Surrogate-model predictions:

[ML-r2SCAN] Ag1 Mn1 Sr1 (P-6m2, No. 187): reflectance dip wavelength = 612 nm
[ML-r2SCAN] Re1 Si3 Tc1 (Pmmm, No. 47): reflectance dip wavelength = 634 nm